ML-r²SCAN+rVV10 predicts that non-crystalline silicon boron oxide (Si0.98B0.02O1.99) (remark: a learned potential made the glass) has a Young's modulus of 65 GPa.